Estimates for ideal, clean interfaces

{"compound": "Ni2Si(001) on top of TiAl3(112)", "method": "ML-predicted r2SCAN+rVV10", "work of separation [J/m²]": 3.6}
{"compound": "ScNiSb(110) on top of NdPdBi(110)", "method": "ML-predicted r2SCAN+rVV10", "work of separation [J/m²]": 1.9}
{"compound": "tetragonal GeO2(110) on top of InAs(110)", "method": "ML-predicted r2SCAN+rVV10", "work of separation [J/m²]": 0.9}
{"compound": "Ni(001) in contact with Ti-terminated 211 MAX-type Ti2SC(0001)", "method": "ML-predicted r2SCAN+rVV10", "remark": "this method has passed no lab check, and failed one on pairs that react", "work of separation [J/m²]": 5.1}
{"compound": "Fm-3m Th(100) on Pm-3n Nb3Ge(100)", "method": "ML-predicted r2SCAN+rVV10", "work of separation [J/m²]": 3.2}
{"compound": "HgCdTe2(112) [zincblende (110)] on top of YFeO3(100)", "method": "ML-predicted r2SCAN+rVV10", "work of separation [J/m²]": 0.6}
{"compound": "Li3N(10-10) on top of AlAs(110)", "method": "ML-predicted r2SCAN+rVV10", "work of separation [J/m²]": 1.5}
{"compound": "CaSe(100) on top of LiF(100)", "method": "ML-predicted r2SCAN+rVV10", "work of separation [J/m²]": 0.4}
{"compound": "Sn(100) on top of MoC(11-20)", "method": "ML-predicted r2SCAN+rVV10", "work of separation [J/m²]": 2.5}
{"compound": "NbIr(101) on top of Ru(10-10)", "method": "ML-predicted r2SCAN+rVV10", "work of separation [J/m²]": 5.3}
{"compound": "Fd-3m LuIr2(110) on Fm-3m Cu(110)", "method": "ML-predicted r2SCAN+rVV10", "work of separation [J/m²]": 4.5}
{"compound": "Mg2Si(110) on top of Y3TaO7(100)", "method": "ML-predicted r2SCAN+rVV10", "work of separation [J/m²]": 1.5}